ML estimates:

When MgIn<sub>2</sub>S<sub>4</sub>(100) [Fd-3m] with a BaO<sub>2</sub>(001) [I4/mmm] overlayer, lattice match 2 is calculated with ML-r2SCAN+rVV10 with HSE06 band edges, the valence offset (film less substrate) is 1.05 eV.
We ran ML-r2SCAN meta-GGA on K<sub>3</sub>CeAc<sub>2</sub>Se<sub>6</sub> (#12) and found that its electronic permittivity by r2SCAN is 4.41.
We ran ML-r2SCAN meta-GGA on a dilute Ag solute in Rh and found that its heat of solution from its element is 1.13 eV.
We ran ML-r2SCAN meta-GGA on La<sub>4</sub>RuPd (#15) and found that its mean linear thermal expansion at 300 K is 10.7 ppm/K.
We ran ML-r2SCAN meta-GGA on melt-quenched amorphous Y<sub>0.87</sub>Li<sub>0.13</sub>O<sub>1.37</sub> (remark: a learned potential made the glass) and found that its static dielectric constant is 17.5.
When the CaHf<sub>0.75</sub>Sn<sub>0.25</sub>O<sub>3</sub>/K<sub>0.5</sub>Na<sub>0.5</sub>NbO<sub>3</sub> heterojunction, coherently strained to (001)-oriented SrTiO<sub>3</sub> is calculated with an ML model of a dielectric-dependent hybrid+SOC (remark: this method failed a lab check), the electron barrier from the first layer into the second is -3.34 eV.
When In<sub>4</sub>Si<sub>3</sub>SbS<sub>12</sub> (#1) is calculated with ML-r2SCAN and r2SCAN+rVV10, the static permittivity is 16.3.
We ran ML-r2SCAN meta-GGA on Tl<sub>4</sub>Ga<sub>2</sub>Fe<sub>6</sub>Co<sub>6</sub>Re (#47) and found that its shear modulus is 33.1 GPa.
When the (011) face of Ba<sub>3</sub>Cu<sub>4</sub>Al<sub>4</sub> (#71) is calculated with ML-DFT (PBEsol), the work function is 2.19 eV.
We ran ML-r2SCAN+rVV10 with HSE06 band edges on P-3m1 Er2O2Se(0001) on P-3m1 Pr2O3(0001) (remark: 4f levels left out) and found that its valence offset (film less substrate) is 2.10 eV.
We ran ML-r2SCAN meta-GGA on SnB<sub>2</sub>O<sub>4</sub> (#148) (remark: without LO-TO splitting) and found that its top optical phonon is 1353 cm⁻¹.
When the (010) face of PrYSb (#62) is calculated with ML-DFT (PBEsol), the work function is 3.34 eV.